Crystal	Space group	Theory	Predicted bandgap [eV]
Fe2Co5CuNi2Ir	P1	ML-r2SCAN	0.00